Surrogate-model predictions

When nitrogen substituting for oxygen neighboring iron substituting for zirconium in monoclinic HfZrO4 [Pc, #7] (alloy with ordered site occupancy) is calculated with surrogate HSE06 hybrid DFT, the binding energy (energy released on pairing) for Fe_Zr⁰ + N_O⁴⁺ ⇌ (Fe_Zr-N_O)⁴⁺ is 1.9 eV.
When silicon substituting for oxygen neighboring oxygen on the hafnium site in orthorhombic HfO2 [Pca21, #29] is calculated with ML-estimated HSE06 hybrid DFT, the binding energy (energy released on pairing) for neutral defects is 4.59 eV.
We ran ML-predicted HSE06 hybrid DFT on S on Mo's site next to interstitial H in 2H-MoS2 [P63/mmc] and found that its binding energy (energy released on pairing) for S_Mo⁻ + H_i⁺ ⇌ (S_Mo-H_i)⁰ is 1.41 eV.
We ran ML-estimated HSE06 hybrid DFT on a gallium-site vacancy neighboring copper substituting for gallium in wurtzite GaN [P63mc, #186] and found that its binding energy (energy released on pairing) for EF at midgap is 0.6 eV.
We ran ML-predicted HSE06 hybrid DFT on the oxygen self-interstitial neighboring calcium substituting for zirconium in monoclinic ZrO2 and found that its binding energy (energy released on pairing) for Ca_Zr²⁻ + O_i⁰ ⇌ (Ca_Zr-O_i)²⁻ is 0.5 eV.
When a gallium-site vacancy neighboring hafnium substituting for gallium in monoclinic InGaZnO4 [P2/m, #10] (alloy with ordered site occupancy) is calculated with surrogate HSE06 hybrid DFT, the binding energy (energy released on pairing) for EF at midgap is 1.11 eV.
When an oxygen-site vacancy neighboring rhenium substituting for titanium in rutile TiO2 is calculated with ML-estimated HSE06 hybrid DFT, the binding energy (energy released on pairing) for neutral defects is 0.47 eV.
We ran ML-estimated HSE06 hybrid DFT on the oxygen self-interstitial neighboring calcium substituting for silicon in low quartz (SiO2) and found that its binding energy (energy released on pairing) for EF at midgap is 1.36 eV.
When iron at an interstitial site neighboring yttrium substituting for aluminum in alpha-Al2O3 is calculated with surrogate HSE06 hybrid DFT, the binding energy (energy released on pairing) for Y_Al⁰ + Fe_i³⁺ ⇌ (Y_Al-Fe_i)³⁺ is 0.29 eV.
We ran estimated HSE06 hybrid DFT on nickel at an interstitial site neighboring ruthenium substituting for silicon in 4H-SiC and found that its binding energy (energy released on pairing) for neutral defects is 0.86 eV.
When antimony substituting for germanium neighboring niobium substituting for germanium in rutile GeO2 [P42/mnm, #136] is calculated with ML-predicted HSE06 hybrid DFT, the binding energy (energy released on pairing) for Nb_Ge⁺ + Sb_Ge⁺ ⇌ (Nb_Ge-Sb_Ge)²⁺ is -0.29 eV.
We ran estimated HSE06 hybrid DFT on the aluminum self-interstitial neighboring calcium substituting for aluminum in 2H-AlN and found that its binding energy (energy released on pairing) for Ca_Al⁻ + Al_i³⁺ ⇌ (Ca_Al-Al_i)²⁺ is 2.86 eV.
We ran surrogate HSE06 hybrid DFT on fluorine at an interstitial site neighboring a substitutional scandium dopant in cubic C [Fd-3m, #227] and found that its binding energy (energy released on pairing) for neutral defects is 3.83 eV.
We ran ML-HSE06 hybrid DFT on indium substituting for silicon neighboring hafnium substituting for silicon in zircon (ZrSiO4) and found that its binding energy (energy released on pairing) for Hf_Si⁰ + In_Si⁺ ⇌ (Hf_Si-In_Si)⁺ is 0.16 eV.
When Zr on Ga's site next to interstitial Fe in β-Ga2O3 [C2/m] is calculated with ML-estimated HSE06 hybrid DFT, the binding energy (energy released on pairing) for neutral defects is 0.11 eV.
We ran surrogate HSE06 hybrid DFT on chlorine at an interstitial site neighboring an indium-site vacancy in zinc-blende InP and found that its binding energy (energy released on pairing) for V_In²⁻ + Cl_i⁰ ⇌ (V_In-Cl_i)²⁻ is 2.05 eV.